- CoP in contact with Ge(001): ML-r2SCAN meta-GGA interfacial energy per unit area (γ_int) 1.32 J/m^2
- TaV2 in contact with InAlAs2(110): ML-r2SCAN meta-GGA interfacial energy per unit area (γ_int) 0.44 J/m^2
- TaPt2 in contact with Si(001): ML-r2SCAN meta-GGA interfacial energy per unit area (γ_int) 0.23 J/m^2
- RuO2 in contact with SiGe(110): ML-r2SCAN meta-GGA interfacial energy per unit area (γ_int) -4.53 J/m^2
- WGe2 in contact with Ge(110): ML-r2SCAN meta-GGA interfacial energy per unit area (γ_int) 1.15 J/m^2
- Ir in contact with CdSe(000-1): ML-r2SCAN meta-GGA interfacial energy per unit area (γ_int) 1.57 J/m^2
- Ta2C in contact with ZnSe(110): ML-r2SCAN meta-GGA interfacial energy per unit area (γ_int) 1.11 J/m^2
- YPt3 in contact with ZnS(001): ML-r2SCAN meta-GGA interfacial energy per unit area (γ_int) 0.20 J/m^2
- Ni3Si on AlP(110): ML-r2SCAN meta-GGA interfacial energy per unit area (γ_int) 1.19 J/m^2
- ZrB12 in contact with 4H-SiC(000-1): ML-r2SCAN meta-GGA interfacial energy per unit area (γ_int) 1.38 J/m^2
- ZrGe in contact with ZnO(0001): ML-r2SCAN meta-GGA interfacial energy per unit area (γ_int) -2.84 J/m^2
- Ni2Ga3 in contact with 3C-SiC(001): ML-r2SCAN meta-GGA interfacial energy per unit area (γ_int) 1.82 J/m^2
- TaRu in contact with 3C-SiC(110): ML-r2SCAN meta-GGA interfacial energy per unit area (γ_int) 1.37 J/m^2
- Cd on GaN(0001): ML-r2SCAN meta-GGA interfacial energy per unit area (γ_int) 1.23 J/m^2
- BaSi6 in contact with Si(001), with O segregated at the interface: ML-r2SCAN meta-GGA interfacial energy per unit area (γ_int) -0.94 J/m^2
- LaZn in contact with ZnTe(001): ML-r2SCAN meta-GGA interfacial energy per unit area (γ_int) -1.33 J/m^2
- YZn in contact with CdZnTe2(001): ML-r2SCAN meta-GGA interfacial energy per unit area (γ_int) -0.76 J/m^2
- CoAl in contact with SiGe(001): ML-r2SCAN meta-GGA interfacial energy per unit area (γ_int) 1.17 J/m^2
- Ti2Pd in contact with β-Ga2O3(001): ML-r2SCAN meta-GGA interfacial energy per unit area (γ_int) -2.75 J/m^2
- ZrVSi in contact with Si(111), with Er segregated at the interface: ML-r2SCAN meta-GGA interfacial energy per unit area (γ_int) 0.22 J/m^2
- NiB on Si(111): ML-r2SCAN meta-GGA interfacial energy per unit area (γ_int) 0.35 J/m^2
- CaSn3 on CdSe(000-1): ML-r2SCAN meta-GGA interfacial energy per unit area (γ_int) -0.99 J/m^2
- Ta2Co in contact with AlAs(001): ML-r2SCAN meta-GGA interfacial energy per unit area (γ_int) 1.09 J/m^2
- ScNiGa2 in contact with GaN(000-1): ML-r2SCAN meta-GGA interfacial energy per unit area (γ_int) 0.44 J/m^2